{"formula": "B4OTb", "sg": "Pbam", "xc": "ML-hybrid DFT (HSE06)", "remark": "4f levels left out", "predicted E_gap [eV]": 0.14}
{"formula": "F4MoO2Pu", "sg": "Pmn2_1", "xc": "ML-hybrid DFT (HSE06)", "predicted E_gap [eV]": 1.15}
{"formula": "SbSi", "sg": "Pbca", "xc": "ML-hybrid DFT (HSE06)", "predicted E_gap [eV]": 1.12}
{"formula": "Nb4Pt3Sb8Sm8Y", "sg": "Pmn2_1", "xc": "ML-hybrid DFT (HSE06)", "remark": "4f levels left out", "predicted E_gap [eV]": 0.00}
{"formula": "Ni3As5 (nickel arsenide)", "sg": "Cmc2_1", "xc": "ML-hybrid DFT (HSE06)", "predicted E_gap [eV]": 0.00}
{"formula": "AsAu2InSe4", "sg": "I-4", "xc": "ML-hybrid DFT (HSE06)", "predicted E_gap [eV]": 0.09}
{"formula": "GeN4SiZn2", "sg": "I-42m", "xc": "ML-hybrid DFT (HSE06)", "predicted E_gap [eV]": 3.44}
{"formula": "In2SSi", "sg": "I-42d", "xc": "ML-G0W0 with spin-orbit coupling", "predicted E_gap [eV]": 1.26}